A machine-learned model estimated all of the following values to approximate the stated functional; they are not calculations or measurements. Some random noise has been added.

In ML-estimated hybrid DFT (HSE06), the binding energy (positive if they attract) (between neutral defects) associated with Sr on Al's site next to interstitial S in wurtzite AlN (P63mc) is 0.88 eV.
In the ML-estimated hybrid DFT (HSE06) description of the H_Se–Hᵢ complex in zinc-blende ZnSe (#216), the binding energy Eb (neutral defects, positive = bound) is 3.0 eV.
Based on ML-estimated hybrid DFT (HSE06), the binding energy (neutral pair relative to its separate neutral parts, positive if bound) for a defect pair in single-layer MoS2 with one Pd atom adsorbed on the sheet next to the Na adatom is estimated at 1.5 eV.
The binding energy (positive if they attract) (between neutral defects) that ML-estimated hybrid DFT (HSE06) assigns to the complex formed by a S vacancy defect and W-site Sb in 2H-WS2 is 1.37 eV.
Next is Na on Ti's site next to interstitial Pt in anatase TiO2 (I41/amd), where ML-estimated hybrid DFT (HSE06) puts the binding energy of the complex (positive if bound) for neutral defects at 4.48 eV.
When La_{Zn}–Ru_{Zn} in cubic ZnSe is treated with ML-estimated hybrid DFT (HSE06), the E_b for neutral pair from neutral constituents (positive if bound) is 1.25 eV.
The ML-estimated hybrid DFT (HSE06) data give the binding energy E_b (> 0 is attractive) for neutral defects for the (Ptᵢ–Liᵢ) defect complex in cubic O₃Y₂ as 1.5 eV.
With exchange and correlation described by ML-estimated hybrid DFT (HSE06), the Eb for neutral pair from neutral constituents (energy released on pairing) for the W–P complex (W_i–P_O) in cubic indium sesquioxide is 1.7 eV.
For Te on O's site next to interstitial C in wurtzite ZnO (P63mc), the ML-estimated hybrid DFT (HSE06) pairing energy for neutral pair from neutral constituents (energy cost of separating the pair) is 0.0 eV.
In the case of Ta occupying one Mo site next to one Pt atom adsorbed on the sheet in single-layer MoSe2 (remark: all defects neutral), the pairwise binding energy from ML-estimated hybrid DFT (HSE06) is 1.28 eV.
The binding energy (neutral defects, isolated defects minus complex) obtained with ML-estimated hybrid DFT (HSE06) for Ga on Sn's site next to interstitial Pt in rutile SnO2 (P42/mnm) is 3.6 eV.
As for an antimony-for-silicon substitution neighboring tantalum at an interstitial site in hafnon (hafnium silicate), the binding energy for neutral defects (energy released on pairing) with ML-estimated hybrid DFT (HSE06) comes out at 2.2 eV.
The ML-estimated hybrid DFT (HSE06) Eb for neutral pair from neutral constituents (isolated defects minus complex) for the vacancy–Pd complex (VN–PdB) in c-BN is 6.3 eV.
The complex binding energy (neutral defects, positive if bound) for a complex of an interstitial Cu atom and an interstitial Ag atom (Cu(i)–Ag(i)) in O4 Si1 Zr1 (I4_1/amd, #141), according to ML-estimated hybrid DFT (HSE06), is about -0.04 eV.
